(0001)-oriented Cu$_2$Mn$_3$O$_8$ surface [R-3m] / ML-r2SCAN+U / VBM depth below vacuum: 6.06 eV
(001)-oriented Al$_4$Zr$_3$O$_{12}$ surface [P4/nbm] / ML-DFT-r2SCAN / VBM depth below vacuum: 7.22 eV
(021)-oriented In₂TiMoO₈ surface [P2] / ML-DFT-r2SCAN / VBM depth below vacuum: 7.46 eV
CrO3 [P63/m], (10-10) surface / ML-r2SCAN+U / VBM depth below vacuum: 8.75 eV
(0001)-oriented CaSbTe surface [P-3m1] / ML-r2SCAN+rVV10 / VBM depth below vacuum: 5.55 eV
AgGaSiSe4 [I-4], (100) surface / ML-DFT-r2SCAN / VBM depth below vacuum: 6.05 eV
(10-1)-oriented BaAl$_2$Te$_2$Se$_2$ surface [P2$_1$/c] / ML-DFT-r2SCAN / VBM depth below vacuum: 5.27 eV
(001)-oriented Cs$_2$OsO$_2$F$_4$ surface [C2/m] / ML-r2SCAN+rVV10 / VBM depth below vacuum: 4.62 eV
(0001)-oriented Cd$_5$Se$_4$S surface [P3m1] / ML-r2SCAN+rVV10 / VBM depth below vacuum: 5.95 eV
niobium dioxyfluoride (NbO$_2$F) [P-1], (001) slab / ML-r2SCAN+rVV10 / VBM depth below vacuum: 8.85 eV
(011)-oriented ErScO$_3$ surface [P-1] / ML-DFT-r2SCAN (remark: 4f levels left out) / VBM depth below vacuum: 6.18 eV
BaNi(CO3)2 [R-3], (21-34) surface / ML-r2SCAN+U / VBM depth below vacuum: 5.74 eV
zinc metavanadate (ZnV$_2$O$_6$) [C2/c], (110) slab / ML-r2SCAN+U+rVV10 / VBM depth below vacuum: 8.87 eV
(100)-oriented Al$_2$Hf$_3$Sb$_8$O$_{24}$F$_{10}$ surface [P-1] / ML-r2SCAN+rVV10 / VBM depth below vacuum: 8.25 eV
Be2AlNbN4 [I-4], (110) surface / ML-DFT-r2SCAN / VBM depth below vacuum: 5.63 eV
(31-1)-oriented AuCr(SO$_4$)$_2$ surface [C2/m] / ML-DFT-r2SCAN / VBM depth below vacuum: 7.03 eV